Surrogate-model predictions

With surrogate hybrid DFT (HSE06), we obtain for molybdenum hopping between interstitial positions in zirconium dioxide (ZrO2) (space group P42/nmc, No. 137) (tetragonal, charge state +2) a migration barrier of 2.28 eV.